# Values estimated by a neural network (not first-principles results)

Task: estimate the ML model of a dielectric-dependent hybrid + spin-orbit coupling result for the β-AlGaO3–β-Ga1.75In0.25O3 heterointerface (substrate: β-Al0.25In0.25Ga1.5O3(010)) (remark: this method failed a lab check).
Answer: valence band offset E_v(β-AlGaO3) − E_v(β-In0.25Ga1.75O3) 0.04 eV

Task: estimate the ML model of a dielectric-dependent hybrid + spin-orbit coupling result for SrTiO3/SrSn0.5Ti0.5O3 on NdGaO3(001) (remark: this method failed a lab check).
Answer: valence band offset E_v(SrTiO3) − E_v(SrSn0.5Ti0.5O3) 0.63 eV

Q: What does an ML model of a dielectric-dependent hybrid + spin-orbit coupling give for the β-Ga1.75Al0.25O3–β-Ga2O3 heterointerface (substrate: β-In0.5Ga1.5O3(001)) (remark: this method failed a lab check)?
A: The valence band offset E_v(β-Al0.25Ga1.75O3) − E_v(β-Ga2O3) is 0.02 eV.

Q: What does an ML model of a dielectric-dependent hybrid + spin-orbit coupling give for BaSnO3/Ba0.5Sr0.5HfO3 on KNbO3(001) (remark: this method failed a lab check)?
A: The valence band offset E_v(BaSnO3) − E_v(Ba0.5Sr0.5HfO3) is -0.23 eV.

Q: What does an ML model of a dielectric-dependent hybrid + spin-orbit coupling give for the β-Ga0.75Al1.25O3–β-Al0.5In0.25Ga1.25O3 heterointerface (substrate: β-Al0.5Ga1.5O3(−201)) (remark: this method failed a lab check)?
A: The valence band offset E_v(β-Al1.25Ga0.75O3) − E_v(β-Al0.5In0.25Ga1.25O3) is -0.47 eV.

Task: estimate the ML model of a dielectric-dependent hybrid + spin-orbit coupling result for the SrHf0.25Zr0.75O3–BiYO3 heterointerface (substrate: NaTaO3(001)) (remark: this method failed a lab check).
Answer: valence band offset E_v(SrZr0.75Hf0.25O3) − E_v(BiYO3) -1.55 eV

Q: What does an ML model of a dielectric-dependent hybrid + spin-orbit coupling give for β-Al0.75In0.5Ga0.75O3/β-Al1.5In0.25Ga0.25O3 on β-AlIn0.5Ga0.5O3(−201) (remark: this method failed a lab check)?
A: The valence band offset E_v(β-Al0.75In0.5Ga0.75O3) − E_v(β-Al1.5In0.25Ga0.25O3) is 0.46 eV.

Q: What does an ML model of a dielectric-dependent hybrid + spin-orbit coupling give for the PbTiO3–BiGaO3 heterointerface (substrate: PbSnO3(001)) (remark: this method failed a lab check)?
A: The valence band offset E_v(PbTiO3) − E_v(BiGaO3) is 0.22 eV.